Machine-learning estimates, not calculations

At the ML-r2SCAN+rVV10 level, P63/mmc NiSb(10-10) on Fm-3m Pt(100) shows a work of interfacial separation of 2.9 J/m².
At the ML-r2SCAN+rVV10 level, cubic CuBr(110) on monoclinic Cu2SiSe3(010) shows a work of interfacial separation of 0.6 J/m².
At the ML-r2SCAN+rVV10 level, hexagonal Zr5Si3(10-10) on rhombohedral Ti5Al2C3(0001) shows a work of interfacial separation of 4 J/m².
At the ML-r2SCAN+rVV10 level, R-3m Bi2Te2Se(0001) on P-3m1 La2O3(0001) shows a work of interfacial separation of 0.3 J/m².
At the ML-r2SCAN+rVV10 level, R-3m RbLaSe2(11-20) on P-3m1 Li2CeP2(10-11) shows a work of interfacial separation of 0.7 J/m².
At the ML-r2SCAN+rVV10 level, P4/mmm FePt(100) on R-3m Ge4As2Te7(0001) (remark: this method failed a lab check: work of separation) shows a work of interfacial separation of 1.7 J/m².
According to ML-r2SCAN+rVV10, P4/mmm TiAlN2(001) [rock salt (100)] on P63/mmc Er(10-11) has a work of interfacial separation of 2.7 J/m².
According to ML-r2SCAN+rVV10, tetragonal Ti4O5(001) on cubic LaCd(111) has a work of interfacial separation of 1.7 J/m².
According to ML-r2SCAN+rVV10, Pm-3m NdCd(110) on Pnnm RuSb2(110) (remark: this method failed a lab check: work of separation) has a work of interfacial separation of 1.9 J/m².
According to ML-r2SCAN+rVV10, cubic HfC(100) on orthorhombic Ta3I7(001) (remark: this method failed a lab check: work of separation) has a work of interfacial separation of 0.4 J/m².
At the ML-r2SCAN+rVV10 level, B2 SmRh(100) on cubic Cu3NbSe4(100) (remark: this method failed a lab check: work of separation) shows a work of interfacial separation of 2.1 J/m².
At the ML-r2SCAN+rVV10 level, monoclinic NbAs2(20-1) on face-centered cubic Al(110) shows a work of interfacial separation of 1.8 J/m².
At the ML-r2SCAN+rVV10 level, Ti(0001) bonded to HfSiO4(100) (remark: this method failed a lab check: a work of adhesion's change between two substrates) shows a work of separation (WoS) of 1.9 J/m².
At the ML-r2SCAN+rVV10 level, tetragonal NbAs(001) on tetragonal Ba2Nb5O9(001) shows a work of interfacial separation of 2.5 J/m².
According to ML-r2SCAN+rVV10, P63/mmc Er(0001) on Fm-3m Pt(110) has a work of interfacial separation of 5.7 J/m².
According to ML-r2SCAN+rVV10, I41/amd HfSiO4(101) on P42/mnm MgH2(110) has a work of interfacial separation of 1.2 J/m².
At the ML-r2SCAN+rVV10 level, orthorhombic Ag2BaSnS4(010) on cubic HgF2(111) shows a work of interfacial separation of 1.1 J/m².
According to ML-r2SCAN+rVV10, Be(0001) bonded to TaB(101) (remark: this method has passed no lab check, and failed one on pairs that react) has a work of separation (WoS) of 3.3 J/m².
At the ML-r2SCAN+rVV10 level, cubic Ba3SnO(100) on orthorhombic Ti6Ge5(010) shows a work of interfacial separation of 1.7 J/m².
According to ML-r2SCAN+rVV10, tetragonal ZrS(001) on B35 CoSn(0001) has a work of interfacial separation of 1.9 J/m².
According to ML-r2SCAN+rVV10, Im-3m Fe(110) on I4/mmm ZrH2(112) has a work of interfacial separation of 2.9 J/m².
At the ML-r2SCAN+rVV10 level, full-Heusler Co2MnSn(111) on orthorhombic Pt3Ge2(001) shows a work of interfacial separation of 3.3 J/m².
At the ML-r2SCAN+rVV10 level, face-centered cubic Pb(100) on orthorhombic RuSb2(010) (remark: this method failed a lab check: work of separation) shows a work of interfacial separation of 1.1 J/m².
At the ML-r2SCAN+rVV10 level, P63/mmc Pt2Si3(0001) on Cmcm ZrGe2(001) shows a work of interfacial separation of 2.4 J/m².